# Approximate values from a learned model for possibly hypothetical materials (not simulated directly)

ML-r2SCAN+rVV10 run on amorphous Sb0.22Se0.4S0.38 (remark: a learned potential made the glass) finished: formation energy = -0.03 eV/atom
ML-r²SCAN run on ScCu2Ga/AlN(10-10) interface finished: interface energy = 1.23 J/m²
ML-r2SCAN+rVV10 run on orthorhombic ordered Al1.75Ga0.25HgSe4 (space group P2_12_12_1, orthorhombic) finished: bulk modulus = 39.5 GPa
ML-r2SCAN+rVV10 run on P-31m Li2ZrF6(10-10) on I-42d CuAlTe2(110) (remark: this method failed a lab check) finished: work of separation = 0.26 J/m²
ML-r²SCAN run on monoclinic Y6Cu4Si8Ge2Rh7 (space group C2/m, monoclinic) finished: estimated band gap = 0.00 eV
ML-r²SCAN run on Hf4Zr3TiMn5Ir (space group Pmn21) (remark: without LO-TO splitting) finished: highest zone-center phonon frequency = 287 cm⁻¹
ML-r2SCAN with HSE06 band edges run on tetragonal CuLaS2 (space group P-4m2, tetragonal), Mg at the La position (Mg(La)), in the growth regime where the defect forms most readily (remark: further charges may be stable) finished: formation energy with Fermi level in mid gap = 0.62 eV
an ML model of a learned potential run on amorphous Si0.21Sb0.08Se0.36S0.35 finished: density = 2.89 g/cm³